Surrogate-model predictions for possibly hypothetical materials (not calculations).

With ML-HSE06, we obtain for RaZnSbF [P4/nmm] an estimated band gap of 0.19 eV.

With ML-r2SCAN, we obtain for the F4GaH (01-1) surface [P-1] an ionization energy of 10.21 eV.

With an ML model of the study of adsorption in HSE06+D4 (starting from r2SCAN's structures), we obtain for the (331) surface of Co6AlGe [Fm-3m] an adsorption energy of Cl by HSE06+D4 of -1.67 eV.

With ML-r2SCAN+rVV10, we obtain for a P6_3/mmc Mg(10-10)/P6_3/mmc BaNiO3(11-20) junction (remark: this method failed a lab check) a work of separation of 3.59 J/m².

With ML-r2SCAN, we obtain for the (112) surface of Ca3GdHO4 [I4/mcm] (from the bulk band edges) an ionization energy of 3.51 eV.

Calculations on the CrF4Fr (11-1) surface [P2/c] (from the bulk band edges) with ML-HSE06 yield an ionization energy of 7.34 eV.

Calculations on ZrNi2Ga on ZnO(10-10) with ML-r2SCAN with HSE06 band edges (remark: this method failed a lab check) yield an electron barrier of -0.29 eV.

Calculations on Al2Cl21CsFe4Fr2 [P-1] with ML-r2SCAN+rVV10 (remark: without LO-TO splitting) yield a highest zone-center phonon of 456 cm⁻¹.

Calculations on YAg on In2AsP(001) with ML-r2SCAN with HSE06 band edges (remark: this method failed a lab check) yield an electron barrier of -0.35 eV.

Calculations on amorphous Ta69Fe20Al5Si6 with ML-r2SCAN (remark: a learned potential made the glass) yield a formation energy of 0.06 eV/atom.

Calculations on La2Ru2Zn3 [C2/m] with ML-PBEsol yield a shear modulus of 30.1 GPa.

Calculations on amorphous SiO2/HfO2 with an oxide layer of 50% Al and 50% Ra with ML-r2SCAN (remark: a learned potential made the glass; this method failed a lab check; the HfO2 is largely crystalline) yield a threshold shift of -0.607 V.